Estimates for ideal, clean interfaces

With ML-r²SCAN+rVV10, we obtain for the Hf3Te2(001) (I4/mmm)/MgCN2(01-12) (R-3m) interface (remark: this method failed a lab check: work of separation) a work of separation of 0.34 J/m².
Calculations on the InOF(100) (Fddd)/ZnSiAs2(110) (I-42d) interface with ML-r²SCAN+rVV10 yield a work of separation of 1.19 J/m².